Estimated by a model fitted to DFT

ML-estimated r²SCAN+rVV10 predicts that a Ru(0001) coating on Ga2O3(010) (β-gallia type) (remark: this method failed a lab check: a work of adhesion's change between two substrates) has a work of separation (WoS) of 2.34 J/m².

ML-estimated r²SCAN+rVV10 predicts that Cr(110) [Im-3m]/HfO2(210) [Pca21] (remark: this method failed a lab check: work of separation) has a work of interfacial separation of 1.88 J/m².